Surrogate-model predictions

{"compound": "wurtzite ZnO", "space_group": "P63mc", "system": "pair made of oxygen-site phosphorus and lithium at an interstitial site", "method": "ML-HSE06", "remark": "shallow levels aren't counted", "ε(2+/+) − Ev [eV]": 0.66}